Estimated by a model fitted to DFT

Within estimated r2SCAN+rVV10, orthorhombic P2O5(100) deposited on SiO2(100) (I-42d) is found to have a work of separation of 1.2 J/m².